Output of a DFT surrogate for possibly hypothetical materials.

When amorphous Si23Sb22Te55 is calculated with ML-r2SCAN+rVV10 (remark: a learned potential made the glass), the Young's modulus is 19.5 GPa.

When an interstitial hydrogen atom (H$_{\mathrm{i}}$) in SrLaCuTe$_{2}$Se in Cmcm is calculated with an ML model of the study of a defect (r2SCAN, against HSE06's band edges) (remark: further charges may be stable), the defect formation energy for a midgap Fermi level, minimized over the allowed atomic chemical potentials is 1.82 eV.

We ran ML-r2SCAN with HSE06 band edges on the AlGaN$_{2}$(10$\bar{1}$0)/Y$_{3}$Au$_{2}$ interface (remark: this method failed a lab check) and found that its electron injection barrier is 1.78 eV.

We ran ML-DFT-r2SCAN on the (011) surface of Sr$_{2}$Mn$_{4}$Fe$_{2}$Sn$_{3}$O$_{18}$ in P1 and found that its VBM depth below vacuum is 5.06 eV.